Formula	Theory	Remark	EWF [eV]
interface between LaV and a-Al2O3	ML-r2SCAN	a learned potential made the glass; this method failed a lab check	3.34
LuW on amorphous ZrO2	ML-r2SCAN	a learned potential made the glass; this method failed a lab check	3.57
interface between Fe3Al and a-Al2O3	ML-r2SCAN	a learned potential made the glass; this method failed a lab check	4.04
interface between Pt3Cu and a-HfO2	ML-r2SCAN	a learned potential made the glass; this method failed a lab check	4.93
Ti3Cd on amorphous SiO2	ML-r2SCAN	a learned potential made the glass; this method failed a lab check	3.77
interface between crystalline Ti3Y and a-Al2O3	ML-r2SCAN	a learned potential made the glass; this method failed a lab check	3.36
interface between crystalline Zr3YN4 and a-HfO2	ML-r2SCAN	a learned potential made the glass; this method failed a lab check	3.32
interface between largely disordered LuIr and a-HfO2	ML-r2SCAN	a learned potential made the glass; this method failed a lab check	3.62
interface between crystalline Ti3Pt and a-Al2O3	ML-r2SCAN	a learned potential made the glass; this method failed a lab check	3.90
interface between Ag3Zr and a-HfSiO4	ML-r2SCAN	a learned potential made the glass; this method failed a lab check	4.04
interface between crystalline SbTaC2 and a-HfO2	ML-r2SCAN	a learned potential made the glass; this method failed a lab check	4.41
interface between ScTi and a-Al2O3	ML-r2SCAN	a learned potential made the glass; this method failed a lab check	3.46